Surrogate-model predictions

Calculations on C2/m NbTe2(20-1) on R-3 BiI3(0001) with ML-estimated r²SCAN+rVV10 (remark: this method failed a lab check: work of separation) yield an ideal work of separation (W$_{sep}$) of 0.22 J m-2. With ML-estimated r²SCAN+rVV10, we obtain for the CrB-type YSi(010)–Al$_3$Sc(111) interface (remark: this method has passed no lab check, and failed one on pairs that react) a separation work of 1.81 J m-2. Calculations on R3m NiS(11-20) on P63/mmc WB2(10-12) with ML-estimated r²SCAN+rVV10 yield an ideal work of separation (W$_{sep}$) of 2.34 J m-2. With ML-estimated r²SCAN+rVV10, we obtain for Pbca HfO2(011) on Pcca BiGaO3(001) an ideal work of separation (W$_{sep}$) of 1.66 J m-2. Calculations on cubic Cu(111) on top of cubic TbN(100) with ML-estimated r²SCAN+rVV10 (remark: this method failed a lab check: work of separation) yield an ideal work of separation (W$_{sep}$) of 1.61 J m-2. With ML-estimated r²SCAN+rVV10, we obtain for the N-terminated ε-Fe2N-type Ta$_2$N(0001)–W(110) interface (remark: this method has passed no lab check, and failed one on pairs that react) a separation work of 4.23 J m-2. Calculations on Pnma Fe3C(010) on I-4 Ni3P(101) with ML-estimated r²SCAN+rVV10 yield an ideal work of separation (W$_{sep}$) of 4.49 J m-2. With ML-estimated r²SCAN+rVV10, we obtain for the shcherbinaite-type V$_2$O$_5$(001)–Au(111) interface (remark: this method failed a lab check: a work of adhesion's change between two substrates) a separation work of 0.51 J m-2. With ML-estimated r²SCAN+rVV10, we obtain for monoclinic In$_2$Ge$_2$O$_7$(010) on top of trigonal Se(10$\bar{1}$0) an ideal work of separation (W$_{sep}$) of 0.54 J m-2. With ML-estimated r²SCAN+rVV10, we obtain for Cmcm ZrSi2(010) on Cmcm MgTi2O5(110) (remark: this method failed a lab check: work of separation) an ideal work of separation (W$_{sep}$) of 1.97 J m-2. Calculations on cubic LiZn(100) on top of tetragonal Rb$_2$HgO$_2$(001) with ML-estimated r²SCAN+rVV10 (remark: this method failed a lab check: work of separation) yield an ideal work of separation (W$_{sep}$) of 0.71 J m-2. Calculations on tetragonal CuAlS$_2$(110) on top of cubic TiNiSn(110) with ML-estimated r²SCAN+rVV10 yield an ideal work of separation (W$_{sep}$) of 1.62 J m-2. With ML-estimated r²SCAN+rVV10, we obtain for orthorhombic Cr$_3$C(001) on top of trigonal Ti$_3$O(10$\bar{1}$0) an ideal work of separation (W$_{sep}$) of 4.92 J m-2. With ML-estimated r²SCAN+rVV10, we obtain for cubic Gd$_2$O$_3$(110) on top of tetragonal Ga$_2$AsP(112) [zincblende (110)] an ideal work of separation (W$_{sep}$) of 1.27 J m-2. Calculations on cubic YPt$_2$(100) on top of tetragonal AlInP$_2$(112) [zincblende (110)] with ML-estimated r²SCAN+rVV10 (remark: this method failed a lab check: work of separation) yield an ideal work of separation (W$_{sep}$) of 2.16 J m-2. Calculations on tetragonal Ni$_3$P(110) on top of tetragonal BaO$_2$(110) with ML-estimated r²SCAN+rVV10 (remark: this method failed a lab check: work of separation) yield an ideal work of separation (W$_{sep}$) of 0.87 J m-2. Calculations on I41/amd Sn(100) on P63/mmc Ti(10-11) with ML-estimated r²SCAN+rVV10 yield an ideal work of separation (W$_{sep}$) of 2.96 J m-2. Calculations on cubic Cu(100) on top of cubic Ca$_2$Nb$_2$O$_7$(110) with ML-estimated r²SCAN+rVV10 (remark: this method failed a lab check: work of separation) yield an ideal work of separation (W$_{sep}$) of 0.75 J m-2. Calculations on cubic Mo(110) on top of tetragonal AgGaTe$_2$(110) with ML-estimated r²SCAN+rVV10 (remark: this method failed a lab check: work of separation) yield an ideal work of separation (W$_{sep}$) of 2.22 J m-2. Calculations on tetragonal V$_3$B$_2$(110) on top of hexagonal Zr(0001) with ML-estimated r²SCAN+rVV10 yield an ideal work of separation (W$_{sep}$) of 4.97 J m-2. With ML-estimated r²SCAN+rVV10, we obtain for cubic LuS(100) on top of cubic SrTl(100) an ideal work of separation (W$_{sep}$) of 1.12 J m-2. Calculations on cubic K$_2$Te(111) on top of trigonal GaAsO$_4$(0001) with ML-estimated r²SCAN+rVV10 yield an ideal work of separation (W$_{sep}$) of 1.08 J m-2. With ML-estimated r²SCAN+rVV10, we obtain for cubic YbHg(111) on top of cubic CoSi$_2$(111) an ideal work of separation (W$_{sep}$) of 2.26 J m-2. Calculations on cubic Ag(110) on top of cubic MgAg(100) with ML-estimated r²SCAN+rVV10 yield an ideal work of separation (W$_{sep}$) of 2.09 J m-2.